Estimates, from a fitted model

Columns: ML-estimated static dielectric constant; ML-estimated Debye temperature Θ_D [K]; ML-estimated atomic volume [Å³ per atom]
tetragonal La2Zr2O5S2 (I4/mmm) is 24.9 399 17.3
MgHfO3 (magnesium hafnate) is 16.1 529 11.1
Sr5Ta3.61Nb0.39O15 is 34.2 389 13.4
K2Cu3Si6O16 is 5.4 411 13.6
Al0.89Sc0.11N is 11.2 863 10.8
Sb4H2SeO10 is 12.2 301 13.2
Hg0.933Ba1.96Ca0.04CuO4.16 is 13.5 256 17.7
InAgSe2O8 is 8.5 278 14.1